Rough figures, taken from calculations and perturbed at random.

The approximate PBE0 number for the binding energy (positive if they attract) (F_O(+1) + N_O(-1) → F_O–N_O(0)) of a nitrogen substitutional on oxygen paired with a fluorine substitutional on oxygen in alpha-Al2O3 (R-3c, rhombohedral) is about 0.60 eV.
The approximate HSE06 hybrid DFT value of the binding energy (positive if they attract) (Fermi level at mid-gap) for B on Mg's site next to B on Mg's site in MgO (Fm-3m) is 0.36 eV.
We consider P63/mmc Ti2AlN(0001) on C2/m MgV2O6(10-1) (remark: this method failed a lab check: work of separation), for which the approximate r²SCAN+rVV10 work of separation is about 4.2 J/m².
Approximate r²SCAN+rVV10 with HSE06 band edges valence offset (film less substrate) for an orthorhombic MgSiN2 (010)/orthorhombic GeS (001) heterostructure: about -1.91 eV.
For migration of the sulfur interstitial in polar orthorhombic HfO2 (Pca21, orthorhombic, -2 charge state), the migration barrier (along [0 0 1]) at the approximate HSE06 hybrid DFT level of theory is about 0.8 eV.
When cadmium incorporated on aluminum, gallium or indium sites at the interface between In0.5Al0.5P and the In0.5Ga0.5P(001) substrate (sheet concentration of 1.55×10¹⁴ atoms/cm²) is treated with approximate r2SCAN meta-GGA, the segregation energy (from the interior of In0.5Al0.5P) is about -0.12 eV.
If approximate HSE06 hybrid DFT is used for Ga on As's site next to interstitial Li in zinc-blende GaAs (F-43m), the resulting binding energy (positive if they attract) (Fermi level at mid-gap) is about 0.8 eV.
The approximate r²SCAN (Ansatz, on VASP's structure) functional places the shift of the electron barrier for substitutional P on Ge site 3 of plane 2, with 1 Ge and 3 Si nearest neighbors, in sample 3 of an amorphous Ti0.33(Si,Ge)0.67 contact to Si0.5Ge0.5 at -0.5 eV.
The short answer is that the approximate r2SCAN meta-GGA lowest energy found relative to the nearest pair (charge 0, 3.64 Å apart) for C on N's site next to Hf on Al's site in wurtzite AlN (P63mc) is about 0.5 eV.
Entry for an AlxGa1−xP (x = 0.8125)/AlxGa1−xP (x = 0.6875) heterostructure, (001) orientation, at the in-plane lattice constant of GaP: approximate HSE06 + SOC hole barrier from the first layer into the second = 0.04 eV.
Within the approximate HSE06 hybrid DFT approximation, the binding energy (positive if they attract) (between neutral defects) for the nitrogen interstitial paired with a sulfur substitutional in diamond cubic Si takes the value about 1.33 eV.
The table lists the approximate r²SCAN with HSE06 band edges electron barrier for NbAu2 on GaN(000-1) (remark: this method failed its lab check) as 1.7 eV.
Q: What is the approximate PBE0 transition level above valence band (-2/-3) for a hafnium substitutional on silicon paired with a boron substitutional on silicon in β-Si3N4 (P63/m, hexagonal) (remark: some electrons of B_Si–Hf_Si(-2) may be the host's own; some electrons of B_Si–Hf_Si(-3) may be the host's own)? A: about 5.69 eV.
